Machine-learning estimates, not calculations

Crystal  Method  Remark  Work of separation [J/m²]
Pm-3m NbO(100) on I41/amd BaCu2O2(001)  ML-predicted r2SCAN+rVV10  this method failed a lab check: work of separation  1.96
Fm-3m Cu(111) on I41/a HfGeO4(103)  ML-predicted r2SCAN+rVV10  this method failed a lab check: work of separation  1.43
MgAu (110) on top of CuScO2 (10-10)  ML-predicted r2SCAN+rVV10  this method failed a lab check: work of separation  1.23
Ag2F (10-10) on top of Li2Te (110)  ML-predicted r2SCAN+rVV10  this method failed a lab check: work of separation  1.18
VNi3 (112) on top of Na2HgO2 (110)  ML-predicted r2SCAN+rVV10  this method failed a lab check: work of separation  2.85
ZrTe3 (10-1) on top of Zr5Te4 (100)  ML-predicted r2SCAN+rVV10  -  0.87
Fe2B (001) on top of TmTl (100)  ML-predicted r2SCAN+rVV10  -  4.15
PtSi (100) on top of InP (100)  ML-predicted r2SCAN+rVV10  this method failed a lab check: work of separation  1.96